Properties predicted by machine learning for real and hypothetical materials

Compound & Method & Interface energy [J/m²] \\
\hline
TiRe deposited on N-terminated diamond(100) & ML-r²SCAN & 1.8 \\
ZrNi2Si2 deposited on AlSb(001) & ML-r²SCAN & 1.1 \\
YB2 deposited on InAs(100) & ML-r²SCAN & 0.2 \\
IrGe on c-BN(001) & ML-r²SCAN & 4.4 \\